Approximate values from a learned model (not first-principles results):

Q: What does ML-r2SCAN+rVV10 give for Nb(110) on ReB2(10−10) (rhenium diboride structure) (remark: this method failed a lab check)?
A: The work of separation is 5.48 J/m².

Task: estimate the ML-r2SCAN+rVV10 result for Re(0001) deposited on YPO₄(100) (zircon structure) (remark: this method failed a lab check).
Answer: work of separation 0.92 J/m²

Task: estimate the ML-r2SCAN+rVV10 result for CuPd(110) deposited on SiO₂(001) (α-cristobalite structure) (remark: this method failed a lab check).
Answer: work of separation 1.67 J/m²

Q: What does ML-r2SCAN+rVV10 give for Ba(110) deposited on BaO(001) (rock salt structure) (remark: this method failed a lab check)?
A: The work of separation is 0.51 J/m².

Task: estimate the ML-r2SCAN+rVV10 result for Al(111) deposited on Ti-terminated Ti₅Si₃(0001) (Mn5Si3 structure) (remark: this method failed a lab check).
Answer: work of separation 2.75 J/m²

Task: estimate the ML-r2SCAN+rVV10 result for Pd(001) deposited on Ta-terminated TaB₂(0001) (aluminium diboride structure) (remark: this method failed a lab check).
Answer: work of separation 5.69 J/m²

Task: estimate the ML-r2SCAN+rVV10 result for Ti(0001) deposited on Mo-terminated Mo₃Si(110) (A15 structure) (remark: this method failed a lab check).
Answer: work of separation 4.91 J/m²

Task: estimate the ML-r2SCAN+rVV10 result for Os(0001) deposited on LiTaO₃(112̄0) (lithium niobate structure) (remark: this method failed a lab check).
Answer: work of separation 1.79 J/m²

Q: What does ML-r2SCAN+rVV10 give for Pt(111) deposited on NiSi₂(111) (fluorite structure) (remark: this method failed a lab check)?
A: The work of separation is 4.01 J/m².

Q: What does ML-r2SCAN+rVV10 give for TiN(001) deposited on PdCoO₂(011̄2) (delafossite structure) (remark: this method failed a lab check)?
A: The work of separation is 2.10 J/m².

Q: What does ML-r2SCAN+rVV10 give for Re(0001) deposited on HfSi₂(101) (C49 structure) (remark: this method failed a lab check)?
A: The work of separation is 4.05 J/m².

Q: What does ML-r2SCAN+rVV10 give for Pd(111) deposited on NiGe(111) (MnP structure) (remark: this method failed a lab check)?
A: The work of separation is 3.35 J/m².

Q: What does ML-r2SCAN+rVV10 give for Al(111) deposited on LiTaO₃(112̄0) (lithium niobate structure) (remark: this method failed a lab check)?
A: The work of separation is 1.27 J/m².

Task: estimate the ML-r2SCAN+rVV10 result for Ir(111) deposited on Si₂N₂O(110) (sinoite structure) (remark: this method failed a lab check).
Answer: work of separation 2.00 J/m²

Q: What does ML-r2SCAN+rVV10 give for Pd(001) deposited on C(111) (diamond structure) (remark: this method failed a lab check)?
A: The work of separation is 2.24 J/m².

Q: What does ML-r2SCAN+rVV10 give for Bi(0001) deposited on B-terminated MoB₂(0001) (rhombohedral MoB₂ structure) (remark: this method failed a lab check)?
A: The work of separation is 0.91 J/m².

Task: estimate the ML-r2SCAN+rVV10 result for Pb(001) deposited on IrO₂(101) (rutile structure) (remark: this method failed a lab check).
Answer: work of separation 1.62 J/m²

Q: What does ML-r2SCAN+rVV10 give for Pd(111) deposited on TiB(210) (FeB structure) (remark: this method failed a lab check)?
A: The work of separation is 4.65 J/m².

Q: What does ML-r2SCAN+rVV10 give for Ru(0001) deposited on Ca-terminated CaTiO₃(010) (orthorhombic perovskite structure) (remark: this method failed a lab check)?
A: The work of separation is 1.14 J/m².

Q: What does ML-r2SCAN+rVV10 give for Fe(110) deposited on LaScO₃(001) (orthorhombic perovskite structure) (remark: this method failed a lab check)?
A: The work of separation is 1.84 J/m².

Q: What does ML-r2SCAN+rVV10 give for Fe(110) deposited on V-terminated V₃Si(001) (A15 structure) (remark: this method failed a lab check)?
A: The work of separation is 4.41 J/m².

Task: estimate the ML-r2SCAN+rVV10 result for Sn(100) on LaPO4(010) (monazite structure) (remark: this method failed a lab check).
Answer: work of separation 0.38 J/m²

Q: What does ML-r2SCAN+rVV10 give for Pd(111) deposited on Sc-terminated ScB₂(0001) (aluminium diboride structure) (remark: this method failed a lab check)?
A: The work of separation is 5.01 J/m².

Q: What does ML-r2SCAN+rVV10 give for CoAl(110) deposited on SiO₂(0001) (quartz structure) (remark: this method failed a lab check)?
A: The work of separation is 0.25 J/m².